Estimates, from a fitted model

For each compound: ML-estimated Poisson ratio; ML-estimated hardness [GPa]
RuMn<sub>3</sub> is 0.25 4.90
DyAl2N2 is 0.22 10.0
Fe<sub>2</sub>ZrZnAs<sub>2</sub> is 0.28 5.8
La<sub>2.73</sub>Ho<sub>0.27</sub>NbO<sub>7</sub> is 0.27 6.3
SrSiAs<sub>2</sub> (I-42d) is 0.29 5.1
Ag<sub>2</sub>S<sub>0.94</sub>Se<sub>0.06</sub> is 0.42 0.336
P<sub>3</sub>O<sub>5</sub> is 0.24 3.09
Nb<sub>3.91</sub>O<sub>0.09</sub> is 0.40 1.28
SiB<sub>0.05</sub>C<sub>0.95</sub> is 0.17 27.3
Cu<sub>2</sub>Ga<sub>0.17</sub>Ge<sub>0.83</sub>Se<sub>3</sub> is 0.28 2.59
HSi<sub>2</sub> is 0.23 4.89
CuH<sub>6</sub>Ga<sub>6</sub>Bi<sub>5</sub> is 0.29 2.12
Ba0.92Ni4Sb9.22Sn2.78 is 0.27 4.71
dichromium carbide (Cr<sub>2</sub>C) is 0.22 15.3
Tm<sub>0.6</sub>Ti<sub>1.4</sub>Ni<sub>1.78</sub>In is 0.31 7.3
Ni<sub>4</sub>Ge<sub>10.09</sub>Si<sub>1.91</sub> is 0.29 5.4
Hf2V2C3N (Fm-3m) is 0.21 25.7
GaGe<sub>3</sub>CN is 0.22 10.9
phosphorus trifluoride (PF<sub>3</sub>) is 0.27 1.02
YZr4CN4 is 0.21 19.7
Fe<sub>0.93</sub>Co<sub>0.07</sub>Pt (P4/mmm) is 0.32 3.30
InSr<sub>3</sub>As<sub>3</sub> is 0.25 3.10
LaNb<sub>2</sub>SiIr is 0.33 7.0